Compound; Space group; System; Theory; Defect formation energy [eV]
zirconium gallium germanide ZrGaGe2; Cmcm; neutral Zr vacancy, Zr-rich conditions; ML-DFT (r2SCAN); 3.01